Predictions of a model fitted to DFT for materials that may not exist

* Fe3Pt/HfSiO4: ML-r2SCAN (remark: a learned potential made the glass; this method failed a lab check) effective work function 4.65 eV
* As1 Dy1 S1 Sb2 Se5 [P2_1/m, No. 11]: ML-r²SCAN+rVV10 (remark: 4f levels left out) estimated E_g 0.65 eV
* interface between YPt3 and Ga2AsSb(001): ML-r²SCAN with HSE06 band edges (remark: this method failed a lab check) n-type Schottky barrier 0.12 eV
* Pt [Im-3m, No. 229], (110) facet: ML-r2SCAN energy of fluorine adsorption with the regularized-restored SCAN (r²SCAN) functional 0.46 eV